ML-r2SCAN gives orthorhombic CrGa3Mn12 [Pmmm] a formation energy of -0.09 eV/atom.

ML-r2SCAN gives orthorhombic ordered ScSn0.5Si1.5(001) surface [Pmma] a work function of 4.57 eV.

ML-HSE06 + SOC gives the junction between Zn0.1875Mg0.8125Se0.6875Te0.3125 and InxAl1−xP (x = 0.6875), (001) orientation, at the in-plane lattice constant of InP (remark: this method failed a lab check) an electron barrier from the first layer into the second of -0.28 eV.

ML-LDA predicts that rhombohedral GaMg2NbO6 [R3] has a shear modulus of 85 GPa.

ML-r2SCAN+rVV10 with HSE06 band edges gives hexagonal MoSe2(0001) on top of hexagonal MoTe2(0001) a valence offset (film less substrate) of -0.18 eV.

ML-r2SCAN+rVV10 predicts that monoclinic Br2GdI4Rb3 [C2] has a bulk modulus of 11.8 GPa.

ML-r2SCAN gives rhombohedral Co2Gd8O14S9Si4(01-12) surface [R-3c] an ionization potential of 5.36 eV.

ML-HSE06 predicts that a C atom occupying a N lattice site (C_N) in orthorhombic HfMg4N4 [Cmcm] (remark: further charges may be stable) has a transition level above valence band (0/-1) of 1.24 eV.

ML-r2SCAN with HSE06's shift predicts that amorphous hafnium titanium tungsten oxide (Hf0.74Ti0.18W0.08O2.08) (remark: a learned potential made the glass; this method failed a lab check) has an estimated Tauc gap of 4.14 eV.

ML-HSE06 predicts that amorphous Sb68Sc32 oxynitride with 27% N (remark: a learned potential made the glass) has an estimated gap with tail states of 2.88 eV.

ML-HSE06 + SOC gives the junction between InAs1−xPx (x = 0.1875) and AlAs1−xSbx (x = 0.4375), (001) orientation, at the in-plane lattice constant of In0.5Al0.5As (remark: this method failed a lab check) a hole barrier from the first layer into the second of 0.12 eV.

ML-r2SCAN+rVV10 predicts that amorphous Sb25Ge8Se35Nb32 (remark: a learned potential made the glass) has a density of 6.05 g/cm³.

an ML model of a dielectric-dependent hybrid + SOC predicts that the junction between β-AlGaO3 and β-AlInxGa1−xO3 (x = 0.5), (001) orientation, at the in-plane lattice constant of β-Al0.5In0.25Ga1.25O3 (remark: this method failed a lab check) has a hole barrier from the first layer into the second of -0.14 eV.

ML-r2SCAN gives rhombohedral La2Ni2Si [R-3m] (remark: without LO-TO splitting) a highest zone-center phonon of 292 cm-1.

ML-r2SCAN gives triclinic B2O5Pb2 [P1] a static dielectric constant of 14.6.

ML-r2SCAN+U and HSE06 predicts that rhombohedral Gd2HfO8U [R-3m] has an electronic permittivity of 4.80.

ML-r2SCAN predicts that monoclinic BiLa5Se10Tl2(20-1) surface [C2/m] has a surface energy of 0.27 J/m2.

ML-r2SCAN with HSE06's shift predicts that amorphous zirconium germanium gallium oxide (Zr0.62Ge0.22Ga0.16O1.92) (remark: a learned potential made the glass; this method failed a lab check) has an estimated Tauc gap of 5.11 eV.

ML-r2SCAN gives tetragonal Ni6SnTa [P4/mmm] a plasma frequency of 2.58 eV.

ML-r2SCAN predicts that rhombohedral Ca3TeO6 (calcium orthotellurate) [R-3] has an electronic permittivity by r2SCAN of 3.21.

ML-r2SCAN+rVV10 predicts that ML WSSe (Se side down) on a HfN(100) electrode has a unrelaxed work of separation of 0.98 J/m².

ML-r2SCAN gives tetragonal O2ScSn2 [I4/mmm] a resistivity at 300 K of 20.0 μΩ cm.

ML-r2SCAN predicts that manganese in copper at 450 K has a free energy of segregation to grain boundaries of -0.24 eV.

ML-r2SCAN+rVV10 with HSE06 band edges predicts that monoclinic Ta2O5(100) contacted by cubic RuAl(111) (remark: this method failed a lab check) has an electron barrier of 0.97 eV.